Surrogate-model predictions

| crystal | space group | case | functional | result |
|---|---|---|---|---|
| SiC | P63mc | substitutional S on the Si sublattice diffusing with a Si vacancy, q = 0, 4H | ML-estimated HSE06 | energy barrier for diffusion (excluding formation) 5.53 eV |
| SiO2 | - | Ba on interstitial sites [+2], α-quartz | estimated HSE06 | diffusion barrier 0.45 eV |
| ZrO2 | P21/c | Co migration by the interstitial mechanism, monoclinic, charge 0 | ML-estimated r2SCAN | migration enthalpy 2.04 eV |
| cuprite Cu2O | - | C_i with charge -2 | ML-predicted r2SCAN | migration energy 0.93 eV |